Machine-learning estimates, not calculations

{"formula": "monoclinic HfO2", "case": "Al in place of one Hf atom paired with a Sr_Hf substitution", "xc": "ML-HSE06", "remark": "shallow levels aren't counted", "ε(-1/-3) above the valence band maximum [eV]": 1.98}